Predictions of a model fitted to DFT for real and hypothetical materials.

monoclinic C₁₂H₁₂N₂O₂S₂ (P2₁/c) by ML-r2SCAN + SOC -> spin-splitting energy ΔE (VB) 0.00 meV
cubic Cs₂Mg₂Be₃F₁₂ (P2₁3) by ML-r2SCAN + SOC -> spin-splitting energy ΔE (VB) 0.96 meV
monoclinic HgCN₂ (mercury(II) cyanamide) (P2₁/c) by ML-r2SCAN + SOC -> spin-splitting energy ΔE (VB) 0.00 meV
monoclinic RaCeGe₂O₇ (C2) by ML-r2SCAN + SOC -> spin-splitting energy ΔE (VB) 13.13 meV
triclinic H₃C₈SeNF₂ (P1) by ML-r2SCAN + SOC -> spin-splitting energy ΔE (VB) 1.88 meV
orthorhombic BaAuScSe₃ (Cmcm) by ML-r2SCAN + SOC -> spin-splitting energy ΔE (VB) 0.00 meV
YTaO4 (Fddd) by ML-r2SCAN + SOC -> spin-splitting energy ΔE (VB) 0.00 meV
monoclinic Al₂Ru₂O₅(OH)₄ (Cc) by ML-r2SCAN + SOC -> spin-splitting energy ΔE (VB) 1.01 meV
SnBr4 (P-43m) by ML-r2SCAN + SOC -> spin-splitting energy ΔE (VB) 0.00 meV
Ca3N2Te2S4 (R-3m) by ML-r2SCAN + SOC -> spin-splitting energy ΔE (VB) 0.00 meV
CsRb4Sc2ZnBr4Cl9 (P-1) by ML-r2SCAN + SOC -> spin-splitting energy ΔE (VB) 0.00 meV
monoclinic Y₂UP₂N₂ (C2/m) by ML-r2SCAN + SOC -> spin-splitting energy ΔE (VB) 0.00 meV